Calculated results with some random noise added

We ran approximate r²SCAN on Pt hopping between interstitial positions in silicon (neutral charge state) and found that its 3D migration barrier is 0.25 eV.